These calculated values have been blurred a little, so none is exact.

This section concerns a vertical BiOBr/GeS heterostructure of monolayers (remark: this method failed a lab check: barrier for holes), whose VBO (GeS − BiOBr) in approximate r2SCAN+rVV10 with HSE06 band edges is about 2.21 eV.
Using approximate HSE, we find that the binding energy Eb for neutral pair from neutral constituents (positive means attraction) for the B–C complex (B_Ge–C_Ge) in Ge is about -0.5 eV.
Evaluating the energy at the top of the highest solute-atom jump for V_Ni-mediated Re_Ni diffusion in fluorite-type NiSi2 (#225) (remark: The final single points moved r2SCAN's barrier by +0.30 eV, so it depends on the k-points, or on which electronic state a run finds; In r2SCAN the search met a form with two or more host atoms on other elements' sites, 2.6 eV under the path's top; The r2SCAN search in 96 sites also met a path whose top is at only about 2.8 eV) with approximate r²SCAN gives 4.5 eV.
Checked the approximate r²SCAN minimum segregation energy for a solid solution of ruthenium in molybdenum at a temperature of 650 K and got -1.24 eV.
What does approximate r²SCAN give for the minimum segregation energy of a solid solution of selenium in copper at a temperature of 800 K? about -1.25 eV.
Checked the approximate HSE CBO (In0.5Ga0.5P − GaAs) for the In0.5Ga0.5P/GaAs(001) interface and got 0.00 eV.
